V on W's site in WMoSe4 in Cmm2 was studied in ML-r2SCAN+rVV10 with HSE06 band edges (remark: further charges may be stable), where its acceptor ionization energy (0/-1) equals 0.14 eV.
monoclinic NaP (sodium phosphide) in P2$_{1}$/c, #14 was studied in ML-r2SCAN meta-GGA, where its electronic part of the relative permittivity (ε$_{el}$) equals 7.16.
Within an ML model of the study of a defect (r2SCAN, against HSE06's band edges), an As-for-P substitution in hexagonal MgBe$_{2}$AlP$_{3}$ (magnesium beryllium aluminum phosphide) in P6$_{3}$, #173 (remark: further charges may be stable) is found to have an energy of formation of the defect with the Fermi energy at the gap centre, in the growth limit that favours it of 0.07 eV.
Within ML-r2SCAN+rVV10, orthorhombic HoBiSe$_{3}$ (holmium bismuth selenide) in Pnma, #62 is found to have an average electron effective mass of 0.55 mₑ.
Mg(0001) on GeO2(110) (rutile structure) was studied in ML-r2SCAN+rVV10 with HSE06 band edges, where its n-type barrier height equals 0.24 eV.
A (20$\bar{2}$3) slab of hexagonal Ca$_{9}$PtPb$_{2}$ intermetallic in P6$_{3}$/mmc, #194 was studied in ML-RPBE, where its RPBE adsorption energy of Cl equals -3.02 eV.
Within ML-r2SCAN meta-GGA, a (113) slab of tetragonal CsSnF$_{5}$ (cesium tin fluoride) in P4/mmm, #123 is found to have a VBM depth below vacuum of 9.04 eV.
Within ML-r2SCAN+rVV10, orthorhombic Zn$_{4}$PSe$_{2}$I in Pmn2$_{1}$, #31 (temperature: 300) is found to have a lattice contribution to the thermal conductivity at 300 K (directional average, single isotope per element, r2SCAN + BTE) of 2.58 W/mK.
trigonal LiCdSBr in P3m1, #156 was studied in ML-r2SCAN+rVV10 (remark: without LO-TO splitting), where its top zone-centre optical mode equals 376 cm^-1.
Within ML-r2SCAN meta-GGA, tetragonal CuCo$_{5}$Pd$_{4}$ intermetallic in P4/mmm, #123 is found to have a shear modulus of 74 GPa.
Within ML-r2SCAN+rVV10, monoclinic CsInSe$_{4}$ (cesium indium selenide) in P2$_{1}$/c, #14 is found to have a shear modulus of 9.4 GPa.
Within ML-HSE06 hybrid DFT, Zn5Fe18O32 in R3m is found to have a predicted electronic band gap of 2.50 eV.
Within ML-r2SCAN meta-GGA, orthorhombic Mg$_{2}$SnSeI$_{4}$ in Cmcm, #63 is found to have a shear modulus of 10.2 GPa.
Within ML-r2SCAN meta-GGA, the Pd host with Au solute at T = 650 K is found to have a GB segregation free energy of -0.15 eV.
tetragonal Na$_{2}$BiGeO$_{5}$ in P4/nmm, #129 was studied in ML-r2SCAN+rVV10, where its predicted electronic band gap equals 0.00 eV.
amorphous Ni86La14 oxide was studied in ML-r2SCAN meta-GGA (remark: a learned potential made the glass), where its ε(0) equals 15.0.